| formula | symmetry | system | theory | remark | result |
|---|---|---|---|---|---|
| triclinic Rb<sub>3</sub>Al<sub>4</sub>As<sub>3</sub>Se<sub>3</sub>O<sub>4</sub> | P1, No. 1 | - | ML-r2SCAN+rVV10 | - | predicted bandgap energy 1.93 eV |
| Sc3MgS | Pm-3m | - | ML-HSE | - | predicted bandgap energy 0.00 eV |
| orthorhombic CrNO<sub>4</sub> | Cmcm, No. 63 | - | ML-HSE | - | formation energy -1.07 eV per atom |
| cubic Pd<sub>2</sub>TiAl | Fm-3m, No. 225 | (110) slab | an ML model of the study of adsorption in HSE06 (starting from r2SCAN's structures) | - | HSE06 adsorption energy of O -1.98 eV |
| rhombohedral YZnO<sub>2</sub>F | R3m, No. 160 | - | ML-r²SCAN | - | hole mass 2.09 m₀ |
| Ba2Gd5In3Pd2O16 | P4/mbm | - | ML-HSE | - | predicted bandgap energy 3.45 eV |
| Bi2Fe2In2O9 | P3m1 | - | ML-r2SCAN+U+rVV10 | - | hole mass 2.86 m₀ |
| tetragonal Sc<sub>4</sub>Sb<sub>2</sub>N | I4/mmm, No. 139 | - | ML-r²SCAN | - | predicted bandgap energy 0.00 eV |
| cubic Li<sub>2</sub>S(111)/orthorhombic YF<sub>3</sub>(101) junction | - | - | ML-r2SCAN+rVV10 | this method failed a lab check | work of interfacial separation 0.55 J m-2 |
| tetragonal Ag<sub>4</sub>PbS<sub>4</sub> | I-42m, No. 121 | Ag_Pb–Pb_Ag double antisite, charge: 0 | ML-r²SCAN | - | defect formation energy E<sub>form</sub> of a closely spaced antisite pair 0.99 eV |
| interface of In<sub>0.1875</sub>Al<sub>0.25</sub>Ga<sub>0.5625</sub>As with GaAs, strained to InP (001) | - | - | ML-HSE06 + spin-orbit coupling | this method failed a lab check | conduction-band offset (GaAs minus In<sub>0.1875</sub>Al<sub>0.25</sub>Ga<sub>0.5625</sub>As) -0.13 eV |
| orthorhombic SrAg<sub>5</sub>Zn<sub>2</sub> | Immm, No. 71 | - | ML-r²SCAN | - | predicted bandgap energy 0.00 eV |
| cubic Ca<sub>3</sub>BiN | Pm-3m, No. 221 | N-site O | ML-r2SCAN with HSE06 band edges | further charges may be stable | (1+/0) defect level above the top of the valence band 1.04 eV |
| amorphous B49Bi33La18 oxynitride with 50% N | - | - | ML-r2SCAN with HSE06's shift | a learned potential made the glass; this method failed a lab check | predicted band gap energy by the Tauc method 2.84 eV |
| orthorhombic Cu<sub>2</sub>HgSnS<sub>4</sub> | Pmn2<sub>1</sub>, No. 31 | S monovacancy | ML-DD-RSH-CAM | further charges may be stable | (0/1-) defect level above the top of the valence band 1.30 eV |
| orthorhombic Mn<sub>2</sub>Be<sub>3</sub>CdSi<sub>6</sub>As<sub>12</sub> | Pmc2<sub>1</sub>, No. 26 | Be-site Li | ML-r2SCAN+rVV10 with HSE06 band edges | further charges may be stable | (0/1-) defect level above the top of the valence band 0.09 eV |
| non-crystalline Si-Te-Se (33 at.% Te and 26 at.% Se, balance Si) | - | - | ML-r2SCAN+rVV10 | a learned potential made the glass | Young's modulus of elasticity 20.3 GPa |
| Ag3PO4 | I-42m | - | ML-r²SCAN | - | formation energy -1.19 eV per atom |
| PbHf0.25Sn0.75O3/La0.5Bi0.5Al0.25Sc0.75O3 on Ba0.5Pb0.5Zr0.5Ge0.5O3(001) | - | - | an ML model of a dielectric-dependent hybrid + spin-orbit coupling | this method failed a lab check | valence-band offset (PbHf<sub>0.25</sub>Sn<sub>0.75</sub>O<sub>3</sub> minus La<sub>0.5</sub>Bi<sub>0.5</sub>Al<sub>0.25</sub>Sc<sub>0.75</sub>O<sub>3</sub>) -0.09 eV |
| Sc2Si2O7 | C2/m | Cl on O's site | ML-r2SCAN with HSE06 band edges | further charges may be stable | (1+/0) defect level above the top of the valence band 5.39 eV |
| P63/mmc NiAs(10-11) on I4/mmm NbPd3(101), fit 2 | - | - | ML-r2SCAN+rVV10 | this method failed a lab check | work of interfacial separation 3.80 J m-2 |
| Si(110)–TaPt<sub>2</sub> interface, with C segregation | - | - | ML-r2SCAN with HSE06 band edges | this method failed a lab check | electron Schottky barrier 0.67 eV |
| orthorhombic B<sub>2</sub>SiO<sub>5</sub> | Pnma, No. 62 | - | ML-r2SCAN, quasi-harmonic to first order | - | r²SCAN orientation-averaged coefficient of linear thermal expansion at 300 K 4.8 ppm/°C |
| trigonal ZrTa<sub>3</sub>Se<sub>2</sub> | P3m1, No. 156 | - | ML-r²SCAN | - | formation energy -0.61 eV per atom |